K2In2SnTe6 [C2/m] by ML-HSE06 -> predicted least direct gap 1.08 eV
Hf3Mg2Zr12AgPt6 [P4mm] by ML-r²SCAN -> Poisson ratio 0.309